Estimated by a model fitted to DFT

{"compound": "SiC", "space_group": "P63mc", "system": "vacancy-assisted Fe on C sites (with V_C) carrying total charge -2, 4H", "method": "estimated r2SCAN", "migration barrier [eV]": 4.1}
{"compound": "α-Al2O3", "system": "Be_Al-Mg_Al pair", "method": "surrogate HSE06", "remark": "shallow levels aren't counted", "0/-1 ionization level above the VBM [eV]": 1.35}
{"compound": "β-Ga2O3", "system": "Ge at a Ga site next to a N atom at an interstitial site", "method": "estimated HSE06", "remark": "shallow levels aren't counted", "ε(+1/0) referenced to the valence band edge [eV]": 2.25}
{"compound": "rhombohedral LiTaO3", "system": "mobile interstitial Fe in the 0 charge state", "method": "ML-predicted r2SCAN", "diffusion barrier [eV]": 0.85}
{"compound": "h-BN", "space_group": "P63/mmc", "system": "nearest-neighbor pair of oxygen in place of one nitrogen atom and a fluorine atom occupying a nitrogen site", "method": "estimated HSE06", "remark": "shallow levels aren't counted", "location of ε(+2/+1) above the valence band edge [eV]": 1.75}
{"compound": "Si", "system": "Fe substituting Si and migrating via a Si vacancy [+2], diamond-cubic", "method": "ML-estimated HSE06", "diffusion barrier [eV]": 1.58}
{"compound": "zinc-blende ZnSe", "system": "interstitial Pd atom with charge +1", "method": "ML-estimated r2SCAN", "diffusion barrier [eV]": 0.24}
{"compound": "HfO2", "space_group": "Pca21", "system": "complex of an extra, interstitial lithium atom and an extra, interstitial nitrogen atom", "method": "ML-predicted HSE06", "binding energy when E_F lies at the conduction band's bottom [eV]": 0.42}
{"compound": "bixbyite Y2O3", "system": "N_O-N_O pair", "method": "ML-estimated HSE06", "remark": "shallow levels aren't counted", "position of the +4/+3 level above the VBM [eV]": 0.94}
{"compound": "alpha-quartz GeO2", "system": "I_O-K_Ge complex", "method": "ML-estimated HSE06", "binding energy of the 0 complex [eV]": 3.49}
{"compound": "InGaAs2", "space_group": "P-4m2", "system": "I substituting As and migrating via a As vacancy [+3], ordered zinc-blende", "method": "estimated r2SCAN", "rate-limiting migration barrier [eV]": 2.42}
{"compound": "orthorhombic Si2N2O", "system": "one Be atom in an interstitial position next to a vacancy on the N sublattice", "method": "ML-HSE06", "stabilization energy of the pair in v_N(0) + Be_i(0) → v_N–Be_i(0) [eV]": 3.5}